Surrogate-model predictions

At the estimated r²SCAN+rVV10 level, the Rh(001)–Bi2O3(010) interface (remark: this method failed a lab check: a work of adhesion's change between two substrates) shows a work of separation of 1.24 J/m².

According to estimated r²SCAN+rVV10, Pm-3m KHgF3(100) covered by I-42m Zr3GeO8(001) has a work of separation of 1.33 J/m².

At the estimated r²SCAN+rVV10 level, R-3 CaSnO3(0001) covered by P-3m1 Tm2O2S(0001) shows a work of separation of 0.72 J/m².

According to estimated r²SCAN+rVV10, P-3m1 CaZn2As2(0001) covered by P2_1/m Ta2Se3(10-1) (remark: this method failed a lab check: work of separation) has a work of separation of 0.46 J/m².

According to estimated r²SCAN+rVV10, Fm-3m Ca(111) covered by Fm-3m Co2MnSi(111) has a work of separation of 3.08 J/m².

At the estimated r²SCAN+rVV10 level, P-6m2 WN(10-10) covered by Fd-3m LuRh2(111) shows a work of separation of 2.77 J/m².

According to estimated r²SCAN+rVV10, Fm-3m PbSe(110) covered by Pa-3 ZnSe2(110) has a work of separation of 0.55 J/m².

According to estimated r²SCAN+rVV10, P4_2/mnm SnO2(110) covered by Fm-3m Pd(111) (remark: this method failed a lab check: work of separation) has a work of separation of 1.62 J/m².

According to estimated r²SCAN+rVV10, Cmcm VB(010) covered by Pm-3m TiRe(100) has a work of separation of 9.2 J/m².

At the estimated r²SCAN+rVV10 level, Im-3m Fe(110) covered by Cmcm Fe3Al2Si4(010) shows a work of separation of 3.96 J/m².

According to estimated r²SCAN+rVV10, the TiAl(101)–AlN(10−10) interface (remark: this method failed its lab check) has a work of separation of 2.96 J/m².

According to estimated r²SCAN+rVV10, R-3c AlF3(01-12) covered by I4/mcm V5Si3(101) (remark: this method failed a lab check: work of separation) has a work of separation of 0.95 J/m².